Properties predicted by machine learning for real and hypothetical materials:

When the (100) surface of MgCdSb4 (space group P21/c) is calculated with ML-r2SCAN+rVV10, the ionization potential is 4.57 eV. When La4MgZnPd4 (space group Cmce) is calculated with ML-DFT (r2SCAN), the resistivity at 300 K is 99 μΩ cm. We ran ML-r2SCAN+rVV10 with HSE06 band edges on S vacancy in FeSc2S4 (space group Fd-3m) (remark: further charges may be stable) and found that its transition level above valence band (0/-1) is 1.66 eV. When the (103) surface of Tm2O2Se (space group I4/mmm) is calculated with ML-DFT (r2SCAN) (remark: 4f levels left out), the ionization potential is 4.40 eV. When Al2Rh3Ti (space group P-3m1, #164) is calculated with ML-DFT (LDA), the bulk modulus is 227 GPa. When the (11-20) surface of ZrV2C2 (space group R-3m) is calculated with ML-RPBE, the adsorption energy of CH3 by RPBE is -0.27 eV. When amorphous 29.4MgO–29.4WO3–28.2SnO2–13In2O3 (mol%) is calculated with ML-r2SCAN+rVV10 (remark: a learned potential made the glass), the Young's modulus is 92 GPa. We ran ML-r2SCAN+rVV10 on C14H6Ag2N2NiO10 (space group P-1) and found that its hole mass is 8.6 m_e.